Estimated by a model fitted to DFT

At the ML-estimated HSE06 level, the Be_Si-N_i complex in 4H-SiC (space group P63mc) shows a binding energy of the -1 complex of 2.4 eV.